Compound, Symmetry, System, Theory, Remark, Result
YTa3N6, P21/m, interstitial H, "an ML model of the study of a defect (r²SCAN, against HSE06's band edges)", further charges may be stable, "defect formation energy E_f (EF at midgap, most favorable chemical potentials) 0.2 eV"
Zn26GeS27, F-43m, "S vacancy, in the growth that favours it most", ML-r²SCAN+rVV10 with HSE06 band edges, further charges may be stable, ΔHf (EF = E_VBM + Eg/2) 2.4 eV
cubic dysprosia, -, "Y-on-Dy substitution, growth conditions giving the lowest defect formation energy", ML-r²SCAN with HSE06 band edges, further charges may be stable, ΔHf (EF = E_VBM + Eg/2) 0.0 eV
K2Zn(H2P2O7)2·2H2O, P-1, "Tm-on-K substitution, growth conditions giving the lowest defect formation energy", ML-r²SCAN with HSE06 band edges, further charges may be stable, ΔHf (EF = E_VBM + Eg/2) 3.5 eV
Ba3Sr9Bi4Br12, Pmmm, Si at an interstitial site, "an ML model of the study of a defect (r²SCAN, against HSE06's band edges, with one trapped carrier's self-interaction removed)", further charges may be stable, "defect formation energy E_f (EF at midgap, most favorable chemical potentials) 2.3 eV"
zinc sulphide (ZnS), P3m1, "Pm-on-Zn substitution, growth conditions giving the lowest defect formation energy", ML-r²SCAN with HSE06 band edges, further charges may be stable, ΔHf (EF = E_VBM + Eg/2) 1.2 eV
In8As7P, F-43m, "Ca-on-In substitution, growth conditions giving the lowest defect formation energy", ML-r²SCAN+rVV10 with HSE06 band edges, further charges may be stable, ΔHf (EF = E_VBM + Eg/2) 1.8 eV
SnIrI5, P21, In-on-Sn substitution, "an ML model of the study of a defect (r²SCAN+rVV10, against HSE06's band edges)", further charges may be stable, "defect formation energy E_f (EF at midgap, most favorable chemical potentials) 0.7 eV"